cubic zinc selenide (111)B/hexagonal tungsten diselenide (0001) heterojunction; ML-r²SCAN+rVV10 with HSE06 band edges; E_v(ZnSe) - E_v(WSe2): 0.1 eV
amorphous Si25As4Se52Te19; ML-DFT-HSE06 (remark: a learned potential made the glass); estimated E_g excluding tail states: 2.3 eV
amorphous 79ZrO2–17SiO2–4TiO2 (mol%); ML-r²SCAN+rVV10 (remark: a learned potential made the glass); modulus of elasticity in tension: 125 GPa
boron phosphide (001) covered by cobalt distannide; ML-DFT-r2SCAN; interfacial energy: 1.0 J/m2